Estimates, from a fitted model

For each compound: ML-estimated energy of formation [eV/atom]; ML-estimated Young's modulus [GPa]; ML-estimated polycrystalline bulk modulus [GPa]
Ta₄CsN₇: -1.1, 200, 144
NI₃: 0.35, 14, 8.4
dithallium triselenide: -0.23, 24, 22.2
Mo₂P₂S₁₁: -0.43, 29, 15.2
SC: 0.37, 6.7, 4.15
GaSi₇: -0.01, 130, 89
H₃KMo₂O₈ [P3̄m1]: -1.7, 34, 24.9
BaSiSe₃ [P2₁2₁2₁]: -1.4, 35, 27.5